Estimates for ideal, clean interfaces

Compound & Theory & Remark & Result \\
\hline
film of orthorhombic FeP2(010) on orthorhombic BeSiN2(010) & ML-predicted r2SCAN+rVV10 & - & work of interfacial separation 2.4 J m-2 \\
film of body-centered cubic W(100) on cubic Fe4N(111) & ML-predicted r2SCAN+rVV10 & - & work of interfacial separation 5.3 J m-2 \\
film of trigonal BeF2(10-10) on t-HfO2(100) & ML-predicted r2SCAN+rVV10 & - & work of interfacial separation 1.5 J m-2 \\
film of hexagonal V2AlC(0001) on cubic SrCl2(111) & ML-predicted r2SCAN+rVV10 & this method failed a lab check: work of separation & work of interfacial separation 0.9 J m-2 \\
film of hexagonal MoP(10-11) on orthorhombic PtGe2(010) & ML-predicted r2SCAN+rVV10 & - & work of interfacial separation 2.6 J m-2 \\
film of tetragonal FePt(001) on B2 PrCd(111) & ML-predicted r2SCAN+rVV10 & - & work of interfacial separation 3.8 J m-2 \\
film of cubic Ba3SnO(100) on monoclinic HgCdO2(11-1) & ML-predicted r2SCAN+rVV10 & this method failed a lab check: work of separation & work of interfacial separation 2.2 J m-2 \\
film of α-BaCu2Se2(100) on rhombohedral RbLuSe2(0001) & ML-predicted r2SCAN+rVV10 & - & work of interfacial separation 0.4 J m-2 \\
film of B2 TmTl(110) on tetragonal Bi2O2Se(101) & ML-predicted r2SCAN+rVV10 & this method failed a lab check: work of separation & work of interfacial separation 1.9 J m-2 \\
YF3(001)–Sr(111) interface & ML-predicted r2SCAN+rVV10 & this method failed a lab check: a work of adhesion's change between two substrates & work of separation (WoS) 0.9 J m-2 \\
film of cubic RuAl(100) on rhombohedral Bi4Se3(0001) & ML-predicted r2SCAN+rVV10 & - & work of interfacial separation 3.1 J m-2 \\
film of face-centered cubic Pt(100) on hexagonal Ta2AlC(0001) & ML-predicted r2SCAN+rVV10 & - & work of interfacial separation 7 J m-2 \\
film of hexagonal Ti2InN(0001) on orthorhombic K2PtS2(001) & ML-predicted r2SCAN+rVV10 & this method failed a lab check: work of separation & work of interfacial separation 0.5 J m-2 \\
film of rhombohedral RbDyO2(10-14) on tetragonal Pb2ZrTiO6(110) [perovskite (100)] & ML-predicted r2SCAN+rVV10 & - & work of interfacial separation 1.4 J m-2 \\
film of sodalite-type Ca4Al6O13(100) on tetragonal GeO2(100) & ML-predicted r2SCAN+rVV10 & - & work of interfacial separation 1 J m-2 \\
Pb(001) on V2C(110) (ζ-Fe2N structure) & ML-predicted r2SCAN+rVV10 & this method has passed no lab check, and failed one on pairs that react & work of separation (WoS) 2.1 J m-2 \\
film of cubic HfB12(111) on cubic RuAl(100) & ML-predicted r2SCAN+rVV10 & - & work of interfacial separation 6.7 J m-2 \\
film of tetragonal NbAs(103) on hexagonal Sr(10-11) & ML-predicted r2SCAN+rVV10 & - & work of interfacial separation 1.8 J m-2 \\
Im-3m Nb(110) on Pnma NiSi(001) & ML-predicted r2SCAN+rVV10 & - & work of interfacial separation 4.1 J m-2 \\
Si-ended Mo3Si(110)–Ca(111) interface & ML-predicted r2SCAN+rVV10 & this method has passed no lab check, and failed one on pairs that react & work of separation (WoS) 2.4 J m-2 \\
film of body-centered cubic Ta(111) on monoclinic Ni3Sn4(001) & ML-predicted r2SCAN+rVV10 & - & work of interfacial separation 3.3 J m-2 \\
film of cubic ScSe(100) on cubic GaSb(100) & ML-predicted r2SCAN+rVV10 & this method failed a lab check: work of separation & work of interfacial separation 0.9 J m-2 \\